ML-DFT-HSE06 gives an As_Se center in Sc2Se3 [Fddd] (remark: further charges may be stable) an acceptor level (-1/0) above Ev of 0.38 eV.